Crystal  Symmetry  Case  Theory  Remark  Result
Sr3Y2In2Sn3Ir8  Pmmn  -  ML-r²SCAN  -  Drude plasma frequency 2.84 eV
amorphous B2O3-Li2O-HfO2 (molar ratio 67.3:19.6:13.1)  -  -  ML-r²SCAN+rVV10  a learned potential made the glass  mass density ρm 2.70 g/cc
Zr2C  R-3m  (10-10) surface  ML-r²SCAN  -  γ_surf 2.15 J m⁻²
VFe3B4  P-4m2  neutral V vacancy, V-rich  ML-r²SCAN  -  formation energy 2.89 eV
Hf5Si3 on Si(110), with segregated B  -  -  ML-r²SCAN with HSE06 band edges  this method failed a lab check  barrier height ΦBn 0.43 eV
monolayer ZrNCl on ZrSiS  -  -  ML-r²SCAN+rVV10 with HSE06 band edges  this method failed a lab check  barrier height ΦBn 0.34 eV
LuB2 on Ge(110)  -  -  ML-r²SCAN  -  interfacial energy 0.99 J m⁻²
Cd1 Cs1 Pr1 S3  Cmcm  -  ML-DD-RSH-CAM with spin-orbit coupling  4f levels left out  estimated electronic band gap 4.32 eV